Machine-learning estimates, not calculations

Calculations on Ag on Al's site next to interstitial Co in α-Al2O3 in R-3c with ML-HSE06 yield a fixed-charge binding energy for Ag_Al(-2) + Co_i(+1) → Ag_Al–Co_i(-1) of 1.34 eV. Calculations on the C_Hf-F_i pair in ferroelectric orthorhombic HfO2 with ML-HSE06 yield a binding energy of the complex formed via C_Hf(0) + F_i(-1) → C_Hf–F_i(-1) of 1.08 eV. Calculations on the B_Si-Y_Si pair in α-quartz SiO2 with surrogate HSE06 yield a binding energy (positive if they attract) (Fermi level at mid-gap) of -0.5 eV. Calculations on a complex of Sc replacing a Ga atom and Si substituting for N in wurtzite GaN with ML-HSE06 yield a binding energy of the complex formed via Sc_Ga(0) + Si_N(0) → Sc_Ga–Si_N(0) of 0.01 eV. Calculations on Li on the Ga site next to a Mn interstitial in β-Ga2O3 with estimated HSE06 yield a binding energy (attraction positive) for Li_Ga(-2) + Mn_i(+2) → Li_Ga–Mn_i(0) of 2.67 eV. With surrogate HSE06, we obtain for In in place of one O atom paired with Sn replacing a Ga atom in crystalline InGaZnO4, with Ga and Zn ordered in rows a neutral-state association energy of 1.51 eV. Calculations on the Mg_C-H_i pair in 3C-SiC with ML-HSE06 yield a binding energy (positive if they attract) (between neutral defects) of 3.08 eV. Calculations on the La_Be-Sc_Be pair in wurtzite BeO with estimated HSE06 yield a pair binding energy at total charge 0 of 1.72 eV. Calculations on Ca on In's site next to a vacancy of P in zinc-blende InP in F-43m with ML-HSE06 yield a binding energy for all-neutral constituents of 2.03 eV. Calculations on Mg on In's site next to interstitial vanadium (V, which isn't a vacancy) in bixbyite In2O3 in Ia-3 with estimated HSE yield a complex binding energy (positive means attraction) for neutral defects of 2.91 eV. Calculations on Fe on the Ti sublattice directly beside the Ge_Ti substitutional defect in anatase TiO2 with ML-estimated HSE06 yield a binding energy (attraction positive) for Fe_Ti(0) + Ge_Ti(0) → Fe_Ti–Ge_Ti(0) of 0.08 eV. With estimated HSE06, we obtain for the nearest-neighbour configuration of Sb substituting for Al and substitutional Ti on the Al site in wurtzite AlN in P63mc a binding energy (positive if they attract) (Sb_Al(0) + Ti_Al(-1) → Sb_Al–Ti_Al(-1)) of 0.71 eV. Calculations on a complex of N on the B site and substitutional Zn on the B sublattice in hexagonal BN with ML-predicted HSE06 yield an energy lowering upon pairing, N_B(+1) + Zn_B(0) → N_B–Zn_B(+1) of 1.97 eV. Calculations on Cu on Zn's site next to O on Zn's site in wurtzite ZnO with ML-estimated HSE06 yield a binding energy (Fermi level at the valence band's top) of 0.32 eV. Calculations on one Fe atom in an interstitial position and Te on the Si sublattice on neighbouring sites in Si-I with ML-predicted HSE06 yield a charge-conserving binding energy for Te_Si(+1) + Fe_i(0) → Te_Si–Fe_i(+1) of 0.31 eV. Calculations on copper on the gallium site paired with lanthanum substituting for gallium in zinc-blende GaAs in F-43m with estimated HSE06 yield an association energy for Cu_Ga(0) + La_Ga(0) → Cu_Ga–La_Ga(0) of 0.25 eV.